Q: What does ML-DFT (r2SCAN) give for Nb16Co3NiAg9Ir3 (P4/nmm)?
A: The real part of the dielectric function at 633 nm is -6.7.

Task: estimate the ML-DFT (r2SCAN) result for Ca3NiB7 (Cmcm).
Answer: real part of the dielectric function at 633 nm 4.0

Task: estimate the ML-DFT (r2SCAN) result for PtGeAl (P21/c).
Answer: real part of the dielectric function at 633 nm -1.8

Q: What does ML-DFT (r2SCAN) give for Mn2FeSiN (P4/mmm)?
A: The real part of the dielectric function at 633 nm is 1.0.

Task: estimate the ML-DFT (r2SCAN) result for Nb3Mn2Fe (P4/mmm).
Answer: real part of the dielectric function at 633 nm 9.4

Task: estimate the ML-r2SCAN+rVV10 result for Ba2PdY3Sb4 (Pma2).
Answer: real part of the dielectric function at 633 nm 9.5

Q: What does ML-DFT (r2SCAN) give for Sc3Ru2As (P4/mmm)?
A: The real part of the dielectric function at 633 nm is 2.0.

Task: estimate the ML-DFT (r2SCAN) result for BaRhGa3 (Cmce).
Answer: real part of the dielectric function at 633 nm -0.7

Q: What does ML-DFT (r2SCAN) give for Al5Mo2 (C2/m)?
A: The real part of the dielectric function at 633 nm is 14.2.

Task: estimate the ML-DFT (r2SCAN) result for Rh7Sn (I4/mmm).
Answer: real part of the dielectric function at 633 nm -24.6

Q: What does ML-DFT (r2SCAN) give for AlNiAuSi2 (I-4m2)?
A: The real part of the dielectric function at 633 nm is 4.9.

Task: estimate the ML-DFT (r2SCAN) result for LaNb2Co9 (R-3m).
Answer: real part of the dielectric function at 633 nm -2.6

Task: estimate the ML-DFT (r2SCAN) result for S2MgPt3Sn4 (P1).
Answer: real part of the dielectric function at 633 nm 10.7

Q: What does ML-DFT (r2SCAN) give for TbAsIn (P-62m)?
A: The real part of the dielectric function at 633 nm is 8.5.

Task: estimate the ML-DFT (r2SCAN) result for Yb8Ta12Nb8C25 (P2/m).
Answer: real part of the dielectric function at 633 nm 2.7

Q: What does ML-DFT (r2SCAN) give for Sc2Au2Ga (P4/mbm)?
A: The real part of the dielectric function at 633 nm is -4.6.